Rough figures, taken from calculations and perturbed at random.

Within approximate hybrid DFT (HSE06), the E_seg (relative to bulk In0.5Ga0.5P) for the In0.5Al0.5P/In0.5Ga0.5P(001) heterojunction with an interfacial O_P defect (1.55×10¹⁴ per cm²) comes to -0.9 eV.
According to approximate r2SCAN (Ansatz, relaxing), the GB segregation energy E_seg per defect for a Σ3(112) grain boundary in Mo with a vacancy at the compressed site (2-fold supercell) equals -0.8 eV.
The entry for a beryllium-on-gallium substitution neighboring an antimony monovacancy in zinc-blende GaSb (F-43m, No. 216) (remark: v_Sb can rearrange into a lower defect) records the approximate hybrid DFT (HSE06) E_bind for neutral pair from neutral constituents (positive = bound) as 0.93 eV.
Evaluating the valence band offset of WSe2 with respect to GeBi2Te4 for 1L-GeBi2Te4/1L-WSe2 (remark: this method failed a lab check: barrier for holes) with approximate r2SCAN+rVV10 with HSE06 band edges gives about 0.7 eV.
We consider F on O's site next to interstitial H in cubic Sc2O3 (Ia-3), for which the approximate DFT (r2SCAN) E_bind for (F_O–H_i) (q = -2) from F_O (q = -1) + H_i (q = -1) (positive = bound) is about -0.26 eV.
